Estimates, from a fitted model

compound | ML-estimated band-gap energy [electron volts]
In1.29Ga0.71Se3: 2.05
Ba5In4Te4Se7: 1.84
cesium potassium oxide Cs0.97K0.03O1.87: 2.08
Cs2La4Mg2W5O24: 3.77
orthorhombic BTaS4 (Ibam, orthorhombic): 1.88
kesterite Ag2ZnGeSe4: 1.60
In2Y(PS4)3: 2.78
LiYSnS4: 2.30
CdGa2S3.4Se0.6: 3.19
scandium gadolinium vanadium oxide Sc0.8Gd0.2VO4: 3.43
cesium potassium rhenium oxide Cs0.3K0.7ReO4: 4.44
CuSnAsS: 0.94
LaIn2.3Al0.7Te6: 0.95
rhombohedral potassium sodium ytterbium sulfide K0.2Na0.8YbS2 (R-3m, rhombohedral): 2.65
tantalum vanadium copper sulfide Ta0.95V0.05CuS3: 1.01
Lu0.7Er0.3VO4: 3.65